Surrogate-model predictions

{"formula": "HfMo2(111) on TaBO4(110)", "xc": "estimated r2SCAN+rVV10", "remark": "this method failed a lab check: work of separation", "separation work [J/m2]": 3.1}
{"formula": "MoSi2(001) on SrMg2N2(0001)", "xc": "estimated r2SCAN+rVV10", "remark": "this method failed a lab check: work of separation", "separation work [J/m2]": 2}
{"formula": "CuAl(11-2) on ZrCoBi(110)", "xc": "estimated r2SCAN+rVV10", "remark": "this method failed a lab check: work of separation", "separation work [J/m2]": 2.4}
{"formula": "Fd-3m TiW(100) [bcc (100)] on R-3m AgInO2(01-12)", "xc": "estimated r2SCAN+rVV10", "remark": "this method failed a lab check: work of separation", "separation work [J/m2]": 3.6}
{"formula": "NiSb(10-10) on V2B3(111)", "xc": "estimated r2SCAN+rVV10", "separation work [J/m2]": 1.7}
{"formula": "Ir(100) on ZrTe3(10-1)", "xc": "estimated r2SCAN+rVV10", "separation work [J/m2]": 2.8}
{"formula": "Cu(100) on AgBr(100)", "xc": "estimated r2SCAN+rVV10", "remark": "this method failed a lab check: work of separation", "separation work [J/m2]": 1.2}
{"formula": "Pa(101) on RbN3(001)", "xc": "estimated r2SCAN+rVV10", "remark": "this method failed a lab check: work of separation", "separation work [J/m2]": 2.7}